Machine-learning estimates, not calculations

## SiC (F-43m), Ta migration by the interstitial mechanism, 3C, charge +3
estimated r2SCAN results
migration barrier: 2.07 eV